Estimates for ideal, clean interfaces

ML-r²SCAN+rVV10 gives Ca$_{2}$Ta$_{2}$O$_{7}$(100) on top of SrO(100) an interfacial work of separation of 1.2 J/m2.
ML-r²SCAN+rVV10 predicts that Ni$_{3}$Si(111) on top of GaF$_{3}$(0001) (remark: this method failed a lab check: work of separation) has an interfacial work of separation of 1.4 J/m2.